These calculated values have been blurred a little, so none is exact

[approximate r2SCAN] GaSb in F-43m, N migration by the interstitial mechanism, zinc-blende, charge -1 (remark: r2SCAN's barrier changed by -0.35 eV from the smaller supercell to the larger, so it may not be converged in the cell's size; The final single points moved r2SCAN's barrier by +0.31 eV, so it depends on the k-points, or on which electronic state a run finds): energy barrier for three-dimensional migration = 1.19 eV
[approximate HSE06] BN in F-43m, Zr migration by the interstitial mechanism, zinc-blende, charge +2: energy barrier for three-dimensional migration = 3.71 eV
[approximate r2SCAN] Sc2O3 in Ia-3, Ge migration by the vacancy mechanism, bixbyite, on Sc's site, paired with a vacancy of Sc, charge -2: energy barrier for three-dimensional migration = 1.81 eV
[approximate HSE06] rutile SnO2, migration of the Cl_O–v_O pair, triply positive: energy barrier for three-dimensional migration = 1.8 eV